Estimated by a model fitted to DFT

Q: What does ML-predicted r2SCAN+rVV10 give for R-3m CuFeO2(01-12) on P4/nmm BiOI(001)?
A: The interfacial work of separation is 0.29 J/m².

Task: estimate the ML-predicted r2SCAN+rVV10 result for orthorhombic IrGe (001) on top of hexagonal NiAs (10-10).
Answer: interfacial work of separation 1.73 J/m²

Q: What does ML-predicted r2SCAN+rVV10 give for cubic SrPd2 (111) on top of cubic LaMg (100)?
A: The interfacial work of separation is 1.93 J/m².

Q: What does ML-predicted r2SCAN+rVV10 give for L12 PaIr3 (100) on top of hexagonal NbSi2 (0001)?
A: The interfacial work of separation is 5.09 J/m².

Task: estimate the ML-predicted r2SCAN+rVV10 result for cubic LaMg2 (111) on top of cubic LaH2 (111).
Answer: interfacial work of separation 1.25 J/m²

Task: estimate the ML-predicted r2SCAN+rVV10 result for hexagonal HfB2 (10-11) on top of hexagonal Pr (0001).
Answer: interfacial work of separation 2.84 J/m²

Q: What does ML-predicted r2SCAN+rVV10 give for hexagonal NbN (10-11) on top of orthorhombic BiTi8O7 (010)?
A: The interfacial work of separation is 3.2 J/m².

Q: What does ML-predicted r2SCAN+rVV10 give for P-3m1 CaMg2N2(0001) on P63mc ZnO(0001)A?
A: The interfacial work of separation is 2.23 J/m².

Task: estimate the ML-predicted r2SCAN+rVV10 result for face-centered cubic Pt (100) on top of tetragonal PtS (001) (remark: this method failed a lab check: work of separation).
Answer: interfacial work of separation 2.33 J/m²

Task: estimate the ML-predicted r2SCAN+rVV10 result for trigonal MgAl2C2 (10-11) on top of trigonal La2O2S (01-11).
Answer: interfacial work of separation 1.06 J/m²

Task: estimate the ML-predicted r2SCAN+rVV10 result for cubic Fe4N (100) on top of cubic CdS (100) (remark: this method failed a lab check: work of separation).
Answer: interfacial work of separation 2.65 J/m²

Q: What does ML-predicted r2SCAN+rVV10 give for cubic LaB6 (111) on top of cubic CsCl (110) (remark: this method failed a lab check: work of separation)?
A: The interfacial work of separation is 0.4 J/m².

Q: What does ML-predicted r2SCAN+rVV10 give for δ-TaNi3 (100) on top of orthorhombic BaAu2P4 (001) (remark: this method failed a lab check: work of separation)?
A: The interfacial work of separation is 2.85 J/m².

Task: estimate the ML-predicted r2SCAN+rVV10 result for Li (110) in contact with HfSi (111) (remark: this method has passed no lab check, and failed one on pairs that react).
Answer: interfacial work of separation 1.85 J/m²

Q: What does ML-predicted r2SCAN+rVV10 give for cubic Fe (100) on top of sodalite-type Ca4Al6O13 (100) (remark: this method failed a lab check: work of separation)?
A: The interfacial work of separation is 0.82 J/m².

Q: What does ML-predicted r2SCAN+rVV10 give for cubic Cu3Au (100) on top of hexagonal MoTe2 (0001) (remark: this method failed a lab check: work of separation)?
A: The interfacial work of separation is 1.15 J/m².

Q: What does ML-predicted r2SCAN+rVV10 give for tetragonal FePt (100) on top of cubic La2Hf2O7 (110) (remark: this method failed a lab check: work of separation)?
A: The interfacial work of separation is 1.11 J/m².

Task: estimate the ML-predicted r2SCAN+rVV10 result for tetragonal FeGa3 (001) on top of cubic CdSe (100).
Answer: interfacial work of separation 1.79 J/m²

Task: estimate the ML-predicted r2SCAN+rVV10 result for monoclinic Ni5Ge3 (100) on top of hexagonal C (0001).
Answer: interfacial work of separation 0.59 J/m²

Task: estimate the ML-predicted r2SCAN+rVV10 result for cubic V3Sb (110) on top of cubic NbC (100).
Answer: interfacial work of separation 4.12 J/m²

Task: estimate the ML-predicted r2SCAN+rVV10 result for cubic Ca (111) on top of pyrite-type PdSb2 (100).
Answer: interfacial work of separation 2.02 J/m²

Q: What does ML-predicted r2SCAN+rVV10 give for CsCl-type TiRe (110) on top of tetragonal MnO2 (110) (remark: this method failed a lab check: work of separation)?
A: The interfacial work of separation is 3.85 J/m².

Q: What does ML-predicted r2SCAN+rVV10 give for cubic GaSb (110) on top of hexagonal InN (11-20)?
A: The interfacial work of separation is 1.36 J/m².

Q: What does ML-predicted r2SCAN+rVV10 give for TiSi2 (001) [Cmcm] on top of monoclinic MgMoO4 (110) (remark: this method failed a lab check: work of separation)?
A: The interfacial work of separation is 0.59 J/m².

Task: estimate the ML-predicted r2SCAN+rVV10 result for monoclinic Ni5Ge3 (110) on top of orthorhombic FeP2 (010) (remark: this method failed a lab check: work of separation).
Answer: interfacial work of separation 2.41 J/m²

Q: What does ML-predicted r2SCAN+rVV10 give for Fddd TiSi2(010) on Fmmm Rb2P3(111) (remark: this method failed a lab check: work of separation)?
A: The interfacial work of separation is 1.12 J/m².

Task: estimate the ML-predicted r2SCAN+rVV10 result for cubic YP (100) on top of tetragonal BaMoO4 (001) (remark: this method failed a lab check: work of separation).
Answer: interfacial work of separation 1.05 J/m²

Q: What does ML-predicted r2SCAN+rVV10 give for Pb (111) in contact with Nb-terminated Nb2AlC (0001) (remark: this method has passed no lab check, and failed one on pairs that react)?
A: The interfacial work of separation is 2.7 J/m².

Q: What does ML-predicted r2SCAN+rVV10 give for Sr (001) in contact with SrVO3 (110) (remark: this method has passed no lab check, and failed one on pairs that react)?
A: The interfacial work of separation is 1.61 J/m².

Q: What does ML-predicted r2SCAN+rVV10 give for I41md TaAs(101) on Pnnm FeSe2(010) (remark: this method failed a lab check: work of separation)?
A: The interfacial work of separation is 1.72 J/m².

Task: estimate the ML-predicted r2SCAN+rVV10 result for hexagonal ZnO (0001)A on top of orthorhombic InGaN2 (010) [wurtzite (10-10)].
Answer: interfacial work of separation 2.45 J/m²

Task: estimate the ML-predicted r2SCAN+rVV10 result for TiSi2 (010) [Cmcm] on top of cubic LuRh2 (110).
Answer: interfacial work of separation 4.57 J/m²